# Values estimated by a neural network for possibly hypothetical materials (not calculations)

Compound; Method; Remark; VBO (first layer relative to the second layer) [eV]
Ga0.875Al0.125N/In0.125Al0.125Ga0.75N heterostructure, coherently strained to (10−10)-oriented In0.125Ga0.875N; ML-HSE06 + SOC; this method failed a lab check; -0.05
In0.9375Al0.0625As0.875Sb0.125/Hg0.125Cd0.8125Mg0.0625S0.9375Se0.0625 heterostructure, coherently strained to (001)-oriented GaAs; ML-HSE06 + SOC; this method failed a lab check; 1.64
Cd0.25Mg0.75S0.0625Se0.9375/Ga0.375In0.625As heterostructure, coherently strained to (001)-oriented InAs0.6875Sb0.3125; ML-HSE06 + SOC; this method failed a lab check; -1.44
Ga0.9375In0.0625As/Mg0.3125Hg0.6875S heterostructure, coherently strained to (001)-oriented InP; ML-HSE06 + SOC; this method failed a lab check; 1.05
MgSe/In0.5Ga0.5As0.9375P0.0625 heterostructure, coherently strained to (110)-oriented AlP0.5Sb0.5; ML-HSE06 + SOC; this method failed a lab check; -1.87
Al0.875In0.125As/ZnTe0.3125S0.6875 heterostructure, coherently strained to (001)-oriented GaSb; ML-HSE06 + SOC; this method failed a lab check; 0.09
In0.1875Al0.5625Ga0.25As/Al0.75Ga0.25As0.75Sb0.25 heterostructure, coherently strained to (001)-oriented InP; ML-HSE06 + SOC; this method failed a lab check; -0.15
Cd0.3125Zn0.6875Se/In0.4375Al0.4375Ga0.125As0.875P0.125 heterostructure, coherently strained to (001)-oriented GaAs0.5Sb0.5; ML-HSE06 + SOC; this method failed a lab check; -0.58